Machine-learning estimates for known or invented materials (not first-principles results):

ML-r2SCAN+rVV10 run on tetragonal barium magnesium tin telluride Ba₂MgSnTe₄ (I4̄2m) finished: vibrational free energy at 100 K = 7.2 meV per atom
ML-DFT-r2SCAN run on cubic ScAl₄In intermetallic (F4̄3m) finished: vibrational free energy at 100 K = 34.0 meV per atom